# Neural-network predictions for real and hypothetical materials (not first-principles results)

When interstitial Mo in WMoS4 (C2) is calculated with ML-r²SCAN+rVV10 with HSE06 band edges (remark: further charges may be stable), the E<sub>c</sub> − ε(0/+1) is 0.49 eV.

When O vacancy in Y3AcO6 (Ia-3) is calculated with ML-DD-RSH-CAM (remark: further charges may be stable), the E<sub>c</sub> − ε(0/+1) is 1.36 eV.

When an arsenic atom occupying a sulfur lattice site in MoSSe (R3m, no. 160) is calculated with ML-hybrid DFT (HSE06) (remark: further charges may be stable), the E<sub>c</sub> − ε(0/+1) is 1.48 eV.

When a carbon atom occupying an antimony lattice site in CsMnSb (P4/nmm, no. 129) is calculated with ML-r²SCAN with HSE06 band edges (remark: further charges may be stable), the E<sub>c</sub> − ε(0/+1) is 1.18 eV.